ML-DFT (r2SCAN) gives a neutral carbon-site vacancy in C₁₈H₁₀BF₂N₃ in P1̄, no. 2 (C-rich) a defect formation energy of 0.35 eV.